# A fitted model's guesses for possibly hypothetical materials (not first-principles results)

When IrAlNiO₆ in P3̄1c, no. 163 is calculated with ML-r2SCAN+U (remark: without LO-TO splitting), the top optical phonon is 726 cm⁻¹.